## AlC2P (space group No. 1)
ML-DFT (r2SCAN) results
heat of formation: -0.17 eV/atom